At the ML-r2SCAN level, Mo3TiP4 in Pm shows a Debye temperature of 561 K.